Calculated results with some random noise added

A complex of zirconium in place of one hafnium atom and a Zr_Hf substitution in baddeleyite-type HfO2 was studied in approximate HSE06, where its E_B (neutral) equals 0.03 eV.

The Sb_Sn-V_O pair in rutile SnO2 was studied in approximate HSE06, where its binding energy with the Fermi level at the valence band's top equals -0.99 eV.

Within approximate HSE06, the N_C substitutional defect immediately neighbouring the C monovacancy in 3C-SiC is found to have a complex binding energy, N_C(+1) + v_C(0) → N_C–v_C(+1) of -0.07 eV.